Surrogate-model predictions

Compound & Theory & Remark & Ideal work of separation [J/m^2] \\
\hline
Zn(0001) coating on W$_2$C(111) & ML-predicted r2SCAN+rVV10 & this method has passed no lab check, and failed one on pairs that react & 2.56 \\